Crystal & Space group & Theory & Estimated lowest direct bandgap [eV] \\
\hline
tetragonal Be1 Mg7 N30 Si8 Y14 & I$\bar{4}$ & ML-r2SCAN & 2.47 \\